At the ML-r2SCAN level, tetragonal Hf3Sc8Zn6Rh4O3 (I4/m, tetragonal) shows a states at Fermi level of 0.555 per eV per atom.